Provenance: each value below was estimated by a machine-learned model emulating the named method, and none was calculated or measured. Some random noise has been added.

System: Zn occupying one Si site where Hf3Si2 meets Si(111) (remark: an idealized interface); functional: ML-r2SCAN; dopant segregation energy (best interface site relative to the semiconductor interior, negative if the interface is preferred): -1.8 eV.
The value we adopt for the ML-r2SCAN segregation energy (final minus initial energy as the dopant leaves the semiconductor interior for the best interface site) of substitutional In on the Ge site at the interface that Ge(001) forms with Ir2Si (remark: an idealized interface) is -0.74 eV.
The value we adopt for the ML-r2SCAN segregation energy (final minus initial energy as the dopant leaves the semiconductor interior for the best interface site) of Mg on the Si sublattice placed at the PtGe2-on-Si(110) interface (remark: an idealized interface) is -3.5 eV.
Within ML-r2SCAN, the interfacial dopant segregation energy for the O_i defect in the interfacial region of Nb3In/Si(111) (remark: an idealized interface) comes to about 0.1 eV.
Based on ML-r2SCAN, the dopant segregation energy (best interface site relative to the semiconductor interior, negative if the interface is preferred) for Mo at an interstitial site at an interface site in the V3Ge (relaxed from COD 1538974)/Si(001) stack (remark: an idealized interface) is estimated at about -2.30 eV.
Based on ML-r2SCAN, the bulk-to-interface segregation energy for an extra W atom between lattice sites at the boundary between Si(001) and a film of Er (hcp) (remark: an idealized interface) is estimated at -2.30 eV.
Entry for the Pt_i defect sitting between the GdSi2 (ThSi2 type) film and the Si(110) surface (remark: an idealized interface): ML-r2SCAN segregation energy (dopant energy at the best interface site minus that inside the semiconductor) = -3.6 eV.
Our ML-r2SCAN estimate of the segregation energy per dopant atom for an interface between Nb3Ge and Ge(110) containing As at a site normally held by Ge (remark: an idealized interface) is about -1.8 eV.
